Surrogate-model predictions

When TiAl3 (001) [I4/mmm] covered by Co2FeAl (110) [Fm-3m] is calculated with surrogate r2SCAN+rVV10, the work per unit area to separate the interface into two free surfaces is 3.82 J/m².